rhombohedral TcSnO3 (R-3, no. 148), (0001) face
functional: ML-r2SCAN meta-GGA
ionization potential: 4.59 eV

RbScPo2 (P21/m)
functional: ML-r2SCAN meta-GGA
electronic permittivity: 7.92

Ga7Te10 (01-12) [R32]/RbNdS2 (10-14) [R-3m] interface
functional: ML-r2SCAN+rVV10 with HSE06 band edges
remark: 4f levels left out
valence offset (film less substrate): 1.15 eV

orthorhombic Yb3RhSn (Cmcm, no. 63), (023) face
functional: ML-r2SCAN meta-GGA
work function: 3.22 eV